1. trigonal Zr2MnNiO7 in P-3m1, #164: ML-r²SCAN+U hole effective mass mp* 1.95 m₀
2. orthorhombic K2GeP2 in Ibam, #72: ML-r2SCAN meta-GGA compression modulus 24.9 GPa
3. amorphous Mg55Si37Ti8 oxynitride with 9% N: ML-HSE06 hybrid DFT (remark: a learned potential made the glass) estimated band gap Eg including band-tail states 4.16 eV
4. tetragonal Rh3Hf2Zn in P4/mmm, #123: ML-r2SCAN meta-GGA compression modulus 188 GPa
5. orthorhombic MnHgTe2 in Pna21, #33, interstitial Te: ML-r²SCAN with HSE06 band edges (remark: further charges may be stable) (+/0) defect level above the top of the valence band 0.35 eV
6. monoclinic Ag2CaTeC2O9 in C2/m, #12: ML-HSE06 hybrid DFT estimated band-gap energy 3.34 eV
7. monoclinic Ca3SiTi2N6 in C2/m, #12: ML-r2SCAN meta-GGA compression modulus 188 GPa
8. orthorhombic AuRbO2 in Cmcm, #63: ML-r2SCAN meta-GGA estimated band-gap energy 1.95 eV